Please note that all values here are machine-learned estimates of the indicated method's results, not actual calculations or measurements. Some random noise has been added.

Evaluating the relaxed separation work for TaC(001) (rock salt structure) covered first with 3.8 atoms/nm² of P and then with CuAu(101) (remark: this method has passed no lab check, and failed one on pairs that react) with ML-estimated r2SCAN+rVV10 gives 1.5 J/m².
For a system consisting of an interface between YB2 and Si(111) containing the Zr_i defect (remark: an idealized interface), the ML-estimated r2SCAN interfacial segregation energy (energy at the preferred interface site, taking the semiconductor interior as zero) is about -1.1 eV.
In the case of the nearest-neighbour configuration of substitutional Nb on the Ge site and a single O interstitial in Ge (Fd-3m), the pairing energy (isolated neutral defects minus neutral pair, positive if bound) from ML-estimated HSE06 is about 1.97 eV.
Next is one O atom in place of a host Te atom in the first coordination shell of one Cr atom in an interstitial position in ZnTe, where ML-estimated HSE06 puts the neutral binding energy (referenced to the two isolated neutral defects, positive if pairing is favoured) at about 1.0 eV.
Note that the ML-estimated HSE06 neutral-state binding energy for the first-neighbour pair formed by substitutional Ba on the Ge site and the Pt interstitial in germanium is 2.1 eV.
The value we adopt for the ML-estimated r2SCAN+rVV10 relaxed work of separation (impurity left on the energetically preferred surface) of a film of V(110) on orthorhombic perovskite-type LaInO3(100) with H impurities at 6.4e14 cm⁻² at the interface (remark: this method failed a lab check: a work of adhesion's change between two substrates) is about 2.7 J/m².
The ML-estimated r2SCAN result for the best-site segregation energy of As on a host lattice site at the interface that Si(110) forms with Ir2Si (remark: an idealized interface) is -0.8 eV.
As for Te occupying one Ge site at the boundary between Ge(001) and a film of amorphous PrYO3 (remark: an idealized interface; a learned potential made the glass), the dopant segregation energy with ML-estimated r2SCAN comes out at -3.17 eV.
The complex binding energy (sum of the two neutral formation energies minus that of the neutral pair) for one N atom in an interstitial position paired with substitutional H on the Te site at nearest-neighbour distance in zinc-blende ZnTe, according to ML-estimated HSE06, is 3.8 eV.
The bulk-to-interface segregation energy for a single Sn atom replacing Si sitting between the Sc film and the Si(001) surface (remark: an idealized interface), according to ML-estimated r2SCAN, is -0.56 eV.
For the binding energy (neutral pair relative to its separate neutral parts, positive if bound) for the Fe_W substitutional defect directly beside Sb occupying one S site in monolayer WS2, the ML-estimated HSE06 value is about 1.5 eV.
Next is one S atom in place of a host Ge atom next to an interstitial Hf atom in SiGe, ordered as zinc blende (the real alloy is random), where ML-estimated HSE06 puts the binding energy (drop in energy from two distant neutral defects to one neutral pair) at about 1.8 eV.
With the ML-estimated HSE06 functional, the defect-pair binding energy (all species neutral, positive for attraction) for the centre in zinc-blende GaSb resulting from the capture of an extra Zn atom between lattice sites by a vacancy left by a missing Ga atom works out to 3.6 eV.
The short answer is that the ML-estimated HSE06 interstitial-to-cluster binding energy for a cluster of two Te substituted next to a vacancy in germanium after capturing interstitial Mo (remark: all defects neutral) is about 2.2 eV.
